Predictions of a model fitted to DFT for real and hypothetical materials (not first-principles results):

Within ML-r2SCAN+rVV10, ThN(111) deposited on ZrGeTe₄(010) (remark: this method failed a lab check) is found to have a W_sep of 1.97 J m-2.

Within ML-r2SCAN+rVV10, P-3m1 PtS2(0001) on P4mm PbTiO3(100) (remark: this method failed a lab check) is found to have a W_sep of 0.49 J m-2.